# Surrogate-model predictions for real and hypothetical materials (not simulated directly)

At the ML-r²SCAN+rVV10 level, KBeRbBr4 [P21/m] shows a distance to the next valence band of 0.021 eV. At the ML-r²SCAN+rVV10 level, SrCa2F6 [P-6] shows a distance to the next valence band of 0.003 eV. According to ML-r2SCAN meta-GGA, Cs3MgCd2F9 [P-3m1] has a distance to the next valence band of 0.001 eV. At the ML-r²SCAN+rVV10 level, Ca7Ga2Sn2Sb8 [P21] shows a distance to the next valence band of 0.053 eV. According to ML-r2SCAN meta-GGA, Bi4Ta2O11 [P-1] has a distance to the next valence band of 0.014 eV. According to ML-r2SCAN meta-GGA, CaPbO2S [P4mm] has a distance to the next valence band of 0.022 eV. According to ML-r2SCAN meta-GGA, NaSr2Cu3S5 [C2/m] has a distance to the next valence band of 0.051 eV. At the ML-r2SCAN meta-GGA level, Mg2Ge3O8 [C2/m] shows a distance to the next valence band of 0.056 eV. According to ML-r²SCAN+rVV10, KTlZnCl6 [P312] has a distance to the next valence band of 0.002 eV. At the ML-r²SCAN+rVV10 level, C12H34S2Nd2O26P4 [P-1] shows a distance to the next valence band of 0.032 eV. According to ML-r2SCAN meta-GGA, Na2Co2B2P4O16(OH)2 [P-1] has a distance to the next valence band of 0.037 eV. At the ML-r2SCAN meta-GGA level, SrAu2F8 [Pnnm] shows a distance to the next valence band of 0.000 eV. According to ML-r²SCAN+rVV10, HgLaCl5 [P-1] has a distance to the next valence band of 0.055 eV. According to ML-r²SCAN+rVV10, CsRb2Cd2Cl7 [I4/mmm] has a distance to the next valence band of 0.001 eV. According to ML-r2SCAN meta-GGA, La2MgCdSe5 [Cmc21] has a distance to the next valence band of 0.047 eV. According to ML-r²SCAN+rVV10, ScGe2BrF12 [C2] has a distance to the next valence band of 0.155 eV. According to ML-r2SCAN meta-GGA, Rb2Zr3OF12 [P-3m1] has a distance to the next valence band of 0.000 eV. According to ML-r²SCAN+rVV10, SrSe3 [Pmmn] has a distance to the next valence band of 0.054 eV. At the ML-r²SCAN+rVV10 level, Bi2Ge2S5 [Cmc21] shows a distance to the next valence band of 0.103 eV. According to ML-r²SCAN+rVV10, Mn3Al15Tl7Ga7As31 [I-4] has a distance to the next valence band of 0.016 eV. At the ML-r2SCAN meta-GGA level, Sr3Si2B4PN7 [Pnma] shows a distance to the next valence band of 0.002 eV. According to ML-r2SCAN meta-GGA, SrPtO2S [Cmcm] has a distance to the next valence band of 0.166 eV. At the ML-r2SCAN meta-GGA level, Rb3BaCaPaO6 [C2/m] shows a distance to the next valence band of 0.021 eV. At the ML-r2SCAN meta-GGA level, Sr3SiO5 [P4/ncc] shows a distance to the next valence band of 0.000 eV. According to ML-r2SCAN meta-GGA, CaMg3Si4S12 [Pc] has a distance to the next valence band of 0.003 eV. At the ML-r²SCAN+rVV10 level, BaMg2Sb2 [P-3m1] shows a distance to the next valence band of 0.000 eV. At the ML-r²SCAN+rVV10 level, Zr3TeS8 [R-3m] shows a distance to the next valence band of 0.667 eV. According to ML-r²SCAN+rVV10, Rb3VS4 [Pnma] has a distance to the next valence band of 0.001 eV. At the ML-r2SCAN meta-GGA level, Ag6Au2Te3S [C2] shows a distance to the next valence band of 0.076 eV. According to ML-r2SCAN meta-GGA, Ba3Ga3NbGe2O14 [P321] has a distance to the next valence band of 0.001 eV. According to ML-r2SCAN meta-GGA, K3Mg2F7 [C2221] has a distance to the next valence band of 0.002 eV. According to ML-r2SCAN meta-GGA, YP3O9 [P21/m] has a distance to the next valence band of 0.001 eV.